Machine-learning estimates, not calculations

surrogate r2SCAN+rVV10 predicts that Pnnm NiSb2(010) on R-3c LaAlO3(10-14) (remark: this method failed a lab check: work of separation) has a work of separation of 0.86 J/m².
surrogate r2SCAN+rVV10 gives a film of Cmcm BaPd(010) on Pa-3 RuTe2(100) (remark: this method failed a lab check: work of separation) a work of separation of 1.42 J/m².
surrogate r2SCAN+rVV10 gives F-43m InAs(110) on P42/mnm GeO2(110) a work of separation of 0.9 J/m².
surrogate r2SCAN+rVV10 gives the TiN(001)–SnO2(100) (rutile type) interface (remark: this method failed a lab check: a work of adhesion's change between two substrates) a work of separation of 1.76 J/m².